# Approximate values from a learned model (not simulated directly)

an ML model of the study of a defect (r²SCAN, against HSE06's band edges) predicts that Cu_{Be} in Be3Zn2O5 [I4/mmm] (remark: further charges may be stable) has an E_form (mid-gap Fermi level, growth conditions favoring the defect) of 0.6 eV.

ML-r²SCAN+rVV10 with HSE06 band edges predicts that F_{S} in Mg6HfS8 [Fm-3m] (under the most favorable growth conditions for the defect) (remark: further charges may be stable) has a defect formation enthalpy with the Fermi energy at midgap of 0.3 eV.